Crystal  Space group  System  Theory  Work function [eV]
Cu4Y3  Cmcm, no. 63  (114) slab  ML-r²SCAN  3.3